These calculated values have been blurred a little, so none is exact.

Estimated valence band offset (In0.25Ga0.75As less GaAs) for the interface of In0.25Ga0.75As grown on (001) GaAs (approximate DFT-HSE06): about 0.02 eV.
Result for the interface of In0.5Al0.5As grown on (001) InP, approximate DFT-HSE06 level, valence band offset (In0.5Al0.5As less InP): about 0.1 eV.
The short answer is that the approximate DFT-r2SCAN valence band offset (Si0.75Ge0.25 less Si) for the interface between the Si0.75Ge0.25 film and the Si(001) substrate (remark: the alloy is an ordered stand-in) is 0.15 eV.
The approximate DFT-r2SCAN valence band offset (Si0.5Ge0.5 less Ge) for the interface between the Si0.5Ge0.5 film and the Ge(001) substrate (remark: the alloy is an ordered stand-in) is about 0.08 eV.
Approximate DFT-HSE06 | the interface of Al0.5Ga0.5As grown on (001) GaAs | valence band offset (Al0.5Ga0.5As less GaAs) | -0.2 eV
Evaluating the valence band offset (AlN less GaN) for the interface of AlN grown on (0001) GaN with approximate DFT-HSE06 gives about -0.41 eV.
With the approximate DFT-HSE06 functional, the valence band offset (Si less Si0.75Ge0.25) for the interface of Si on Si0.75Ge0.25(001) (remark: the alloy is an ordered stand-in) works out to 0.0 eV.
We report the approximate DFT-HSE06 valence band offset (Si0.75Ge0.25 less Si) for the interface of Si0.75Ge0.25 on Si(001) (remark: the alloy is an ordered stand-in) as 0.2 eV.
Within approximate DFT-HSE06, the valence band offset (GaAs less Ge) for the interface of GaAs on Ge(110) comes to about -0.53 eV.
